Estimated by a model fitted to DFT

crystal & method & remark & result \\
\hline
Bi(0001) on Si-ended Mo3Si(110) (A15 structure) & ML-r2SCAN+rVV10 & this method has passed no lab check, and failed one on pairs that react & work of interfacial separation per unit area 1.01 J/m^2 \\
I4/mmm In(110)/Pnma MoGe$_{2}$(001) interface & ML-r2SCAN+rVV10 & - & interface separation energy 2.49 J/m^2 \\
Fm$\bar{3}$m NbN(100)/I4/mmm TiAl$_{3}$(001) interface & ML-r2SCAN+rVV10 & - & interface separation energy 2.33 J/m^2 \\
P-62m CaP(10-10) on Fm-3m NaCl(100) & ML-r2SCAN+rVV10 & - & interface separation energy 0.56 J/m^2 \\
I4/mmm Mn$_{2}$Au(110)/R$\bar{3}$c AlF$_{3}$(0001) interface & ML-r2SCAN+rVV10 & this method failed a lab check: work of separation & interface separation energy 0.74 J/m^2 \\
R-3c LaCuO3(10-14) on F-43m ZnS(110) & ML-r2SCAN+rVV10 & this method failed a lab check: work of separation & interface separation energy 1.21 J/m^2 \\
Pm$\bar{3}$m TmIn$_{3}$(100)/R$\bar{3}$m CuRhO$_{2}$(10$\bar{1}$4) interface & ML-r2SCAN+rVV10 & this method failed a lab check: work of separation & interface separation energy 3.28 J/m^2 \\
I4/mmm Na$_{2}$HgO$_{2}$(001)/Pbam Ca$_{2}$SnO$_{4}$(101) interface & ML-r2SCAN+rVV10 & - & interface separation energy 0.69 J/m^2 \\
scheelite-structured LiYF$_{4}$(112)/Pt$_{3}$Sn(111) interface & ML-r2SCAN+rVV10 & this method failed a lab check: a work of adhesion's change between two substrates & work of interfacial separation per unit area 0.45 J/m^2 \\
andalusite-structured Al$_{2}$SiO$_{5}$(101)/Rh(111) interface & ML-r2SCAN+rVV10 & this method failed a lab check: a work of adhesion's change between two substrates & work of interfacial separation per unit area 1 J/m^2 \\
Fm$\bar{3}$m TaN(100)/I4/mcm Mo$_{5}$Si$_{3}$(101) interface & ML-r2SCAN+rVV10 & - & interface separation energy 3.18 J/m^2 \\
Fd-3m MgAl2O4(100) on P4/nmm ThOSe(001) & ML-r2SCAN+rVV10 & - & interface separation energy 1.79 J/m^2 \\
Pnma TiSi(110) on P-31m CdAs2O6(10-10) & ML-r2SCAN+rVV10 & this method failed a lab check: work of separation & interface separation energy 3.3 J/m^2 \\
Fm$\bar{3}$m Ca(110)/P$\bar{3}$m1 CaMg$_{2}$Sb$_{2}$(0001) interface & ML-r2SCAN+rVV10 & this method failed a lab check: work of separation & interface separation energy 1.06 J/m^2 \\
I41md TaP(103) on P42/mnm ZnF2(110) & ML-r2SCAN+rVV10 & this method failed a lab check: work of separation & interface separation energy 0.62 J/m^2 \\
P$\bar{3}$1m CaSb$_{2}$O$_{6}$(10$\bar{1}$1)/R$\bar{3}$m KErS$_{2}$(0001) interface & ML-r2SCAN+rVV10 & - & interface separation energy 0.52 J/m^2 \\
Pm-3m TiIr3(110) on Fd-3m YPt2(110) & ML-r2SCAN+rVV10 & - & interface separation energy 4.68 J/m^2 \\
Fm-3m Co2FeGa(111) on Pm-3n Mo3Si(111) & ML-r2SCAN+rVV10 & - & interface separation energy 6.09 J/m^2 \\
P4/mbm Mo$_{3}$B$_{2}$(201)/P$\bar{3}$m1 TiSe$_{2}$(0001) interface & ML-r2SCAN+rVV10 & - & interface separation energy 1.36 J/m^2 \\
Fm$\bar{3}$m Al(100)/I4$_{1}$/a BaWO$_{4}$(001) interface & ML-r2SCAN+rVV10 & this method failed a lab check: work of separation & interface separation energy 0.58 J/m^2 \\
Pbcn W2C(010) on P6/mmm ScB2(11-20) & ML-r2SCAN+rVV10 & - & interface separation energy 4.82 J/m^2 \\
Fm$\bar{3}$m GeTe(110)/Pbcn Rh$_{2}$O$_{3}$(001) interface & ML-r2SCAN+rVV10 & - & interface separation energy 1.45 J/m^2 \\
Fe2P-structured Pd$_{2}$Si(0001)/Mg(0001) interface & ML-r2SCAN+rVV10 & this method has passed no lab check, and failed one on pairs that react & work of interfacial separation per unit area 2.42 J/m^2 \\
P$\bar{6}$m2 WN(10$\bar{1}$2)/P2$_{1}$/c Co$_{2}$Al$_{9}$(011) interface & ML-r2SCAN+rVV10 & - & interface separation energy 4.45 J/m^2 \\
Cmcm ZrSi(001)/C2/m In$_{2}$Ge$_{2}$O$_{7}$(110) interface & ML-r2SCAN+rVV10 & this method failed a lab check: work of separation & interface separation energy 2.26 J/m^2 \\
Fd$\bar{3}$m Ge(110)/I4$_{1}$/a BaMoO$_{4}$(001) interface & ML-r2SCAN+rVV10 & - & interface separation energy 0.5 J/m^2 \\
Pnma Co$_{2}$Si(001)/P4/mmm MnPt(110) interface & ML-r2SCAN+rVV10 & - & interface separation energy 3.7 J/m^2 \\
P4$_{2}$/mnm SnO$_{2}$(101)/R$\bar{3}$m AgScO$_{2}$(0001) interface & ML-r2SCAN+rVV10 & - & interface separation energy 1.15 J/m^2 \\
Pm$\bar{3}$m LaB$_{6}$(111)/P$\bar{3}$m1 NiTe$_{2}$(0001) interface & ML-r2SCAN+rVV10 & - & interface separation energy 0.7 J/m^2 \\
P4$_{2}$/nmc ZrO$_{2}$(001)/P6$_{3}$mc CdSe(10$\bar{1}$0) interface & ML-r2SCAN+rVV10 & - & interface separation energy 0.79 J/m^2 \\
I4$_{1}$/amd ThSiO$_{4}$(100)/P4$_{2}$/nmc ZrO$_{2}$(101) interface & ML-r2SCAN+rVV10 & - & interface separation energy 1.8 J/m^2 \\
trigonal boria-structured B$_{2}$O$_{3}$(01$\bar{1}$1)/Sr(111) interface & ML-r2SCAN+rVV10 & this method failed a lab check: a work of adhesion's change between two substrates & work of interfacial separation per unit area 0.54 J/m^2 \\